Estimated by a model fitted to DFT

## HfO2 (space group Pca21), Be_Hf-Mg_Hf complex
ML-HSE06 results
fixed-charge binding energy for Be_Hf(0) + Mg_Hf(0) → Be_Hf–Mg_Hf(0): 1.94 eV

## 4H-SiC, one K atom in place of a host Si atom next to the S_Si substitutional defect
ML-HSE06 results
binding energy (positive if they attract) (K_Si(0) + S_Si(+2) → K_Si–S_Si(+2)): 1.08 eV